Ca-Pt-Ag compound Ca7Pt2Ag2 (Imm2), vacancy-mediated Pt self-diffusion, path: the easiest by ML-r2SCAN on a learned potential's paths -> migration barrier 1.47 eV
Zn2GeSiN4 (I-4), vacancy-mediated Zn self-diffusion, ion charge: 2, path: the easiest by ML-HSE06 on a learned potential's paths -> migration barrier 1.25 eV
NiGe2O5 (P2_1/c), vacancy-mediated Ge self-diffusion, ion charge: 1, path: the easiest by ML-r2SCAN on a learned potential's paths -> migration barrier 1.67 eV
magnesium selenide (MgSe) (F-43m), Se(i) diffusion, path: the easiest by ML-r2SCAN+rVV10 on a learned potential's paths -> migration barrier 0.40 eV
Lu2Si2O7 (P4_12_12), vacancy-mediated Lu self-diffusion, ion charge: 3, path: the easiest by ML-r2SCAN on a learned potential's paths -> migration barrier 2.39 eV
calcium platinum nitride (Ca4Pt2N) (I4/mmm), vacancy-mediated N self-diffusion, path: the easiest by ML-r2SCAN on a learned potential's paths -> migration barrier 1.95 eV
titanium aluminum carbide (Ti2Al3C4) (R-3m), vacancy-mediated C self-diffusion, path: the easiest by ML-r2SCAN on a learned potential's paths -> migration barrier 2.62 eV
copper tin gallium sulfide (Cu2SnGaS4) (I-4), Cu(i) diffusion, ion charge: 1, path: the easiest by ML-HSE06 on a learned potential's paths -> migration barrier 0.21 eV
silver gallium selenide (AgGaSe2) (I-42d), vacancy-mediated Ag self-diffusion, ion charge: 1, path: the easiest by ML-HSE06 on a learned potential's paths -> migration barrier 0.49 eV
LuMnPO (Pmc2_1), P(i) diffusion, ion charge: 2, path: the easiest by ML-r2SCAN on a learned potential's paths -> migration barrier 0.68 eV
scandium nickel tin oxide (Sc4Ni2SnO11) (R3m), Ni(i) diffusion, ion charge: 2, path: the easiest by ML-r2SCAN+U on a learned potential's paths -> migration barrier 0.95 eV
Zn3Si2P2Se4 (I-42d), Zn migration by the vacancy mechanism, charge: 1, path: the easiest by ML-HSE06 on a learned potential's paths -> migration barrier 0.86 eV
K2CuAsSe4 (Fddd), vacancy-mediated Cu self-diffusion, ion charge: 2, path: the easiest by ML-r2SCAN+rVV10 on a learned potential's paths -> migration barrier 0.98 eV
Cu3Au-type NbIr3, Ir(i) diffusion, path: the easiest by ML-r2SCAN on a learned potential's paths -> migration barrier 1.14 eV
HfO2 (P21/c), O migration by the vacancy mechanism, charge: -2, path: the easiest by ML-r2SCAN on a learned potential's paths -> migration barrier 0.81 eV
NiBPt6S (P2_1), vacancy-mediated Pt self-diffusion, path: the easiest by ML-r2SCAN on a learned potential's paths -> migration barrier 1.13 eV